ML estimates for real and hypothetical materials.

[ML-r²SCAN+rVV10] YAl6Ga2As3P6 in P21/c, at a temperature of 300 K: κ_lat (c axis) = 7.8 W/m-K
[ML-DFT (PBEsol)] lithium copper carbide (Li2CuC2) in Ibam: absolute spin polarisation at the Fermi level = 4.8 %
[ML-r²SCAN+rVV10] InSeS in P63mc: constant-volume specific heat capacity at 298 K = 0.312 kJ/(kg K)
[ML-r2SCAN meta-GGA] calcium cadmium mercury sulfide (Ca5Cd3Hg2S10) in P-43m, (110) facet, from the bulk band edges: E_vac − E_CBM = 3.99 eV
[ML-r2SCAN meta-GGA] AlSiBi3Pd8 in P4/mmm: L* value = 83.1
[ML-r2SCAN meta-GGA] cesium holmium molybdenum oxide (CsHoMo2O8) in Im-3m: mean sound velocity vm = 2.47 km s⁻¹
[ML-r2SCAN meta-GGA] intermetallic AgAu2Mn3 in Cmmm: imaginary part of the relative permittivity at 633 nm = 13.7
[ML-r²SCAN shifted to the HSE06 gap] AgSb3O6 in P2/m: double refraction at long wavelengths = 0.090
[ML-r²SCAN+rVV10 shifted to the HSE06 gap] copper neptunium plutonium selenide (Cu4NpPu3Se8) in R-3m: ordinary refractive index at 589 nm = 3.52
[ML-r2SCAN meta-GGA] intermetallic MgWNi6 in P4/mmm: opaque-surface solar absorptance α_sol = 34.7 %
[ML-r²SCAN shifted to the HSE06 gap] bismuth indium tantalum oxide (Bi3InTa4O16) in P1: α_direct at λ = 589 nm = 0.0 per μm
[ML-r2SCAN meta-GGA] intermetallic Zr3MnAl2 in Fmm2: imaginary part of the dielectric constant due to interband transitions at 1.25 eV = 33.1